Output of a DFT surrogate for real and hypothetical materials (not first-principles results).

formula & space group & theory & lowest-energy plasmon [eV] \\
\hline
BaSr$_6$Ca$_3$LaGa$_3$ & P4mm & ML-DFT (r2SCAN) & 9.0 \\